{"formula": "Ba6Cu2Zn", "sg": "Immm", "case": "Cu–Zn antisite pair, charge: 0", "xc": "ML-r²SCAN", "formation energy of a close antisite pair [eV]": 0.01}
{"formula": "Ti10Sb8CN", "sg": "R-3m", "xc": "ML-GGA-PBEsol", "room-temperature resistivity [μΩ·cm]": 98}
{"formula": "BiMoF6", "sg": "R-3", "xc": "ML-r2SCAN and HSE06", "total (electronic + ionic) dielectric constant": 8.6}
{"formula": "Zn4HfN4", "sg": "I213", "case": "Ti(Hf)", "xc": "ML-HSE", "remark": "further charges may be stable", "(0/−1) defect level above the top of the valence band [eV]": 2.05}